# Neural-network predictions for materials that may not exist (not simulated directly)

When Ir$_{3}$Sc(110) surface (Pm$\bar{3}$m) is calculated with ML-r2SCAN, the adsorption energy E$_{ads}$ of O at the r2SCAN level is -0.9 eV.
When Al$_{7}$PdBa$_{2}$(112) surface (P$\bar{4}$m2) is calculated with ML-RPBE, the E$_{ads}$(N) from RPBE is -1.0 eV.
When the (103) surface of V2FeAl (I4/mmm) is calculated with ML-r2SCAN, the OH adsorption energy (r2SCAN) is -1.9 eV.
We ran an ML model of the study of adsorption in HSE06+D4 (starting from r2SCAN's structures) on Ti$_{4}$CO(112) surface (I$\bar{4}$m2) and found that its ΔE_F* (HSE06+D4) is -3.1 eV.
When Al$_{2}$AuTh(131) surface (Cmcm) is calculated with ML-r2SCAN, the adsorption energy E$_{ads}$ of O at the r2SCAN level is -2.7 eV.
We ran ML-r2SCAN on Ba$_{3}$BN$_{3}$(111) surface (P4/mmm) and found that its OOH adsorption energy (r2SCAN) is 2.0 eV.
When C$_{2}$H$_{4}$N$_{12}$(001) surface (P2$_{1}$/c) is calculated with ML-r2SCAN, the adsorption energy E$_{ads}$ of H at the r2SCAN level is 0.6 eV.
When Sm$_{2}$O$_{3}$(01$\bar{1}$2) surface (R$\bar{3}$c) is calculated with an ML model of the study of adsorption in HSE06+D4 (starting from r2SCAN's structures), the ΔE_H* (HSE06+D4) is 0.7 eV.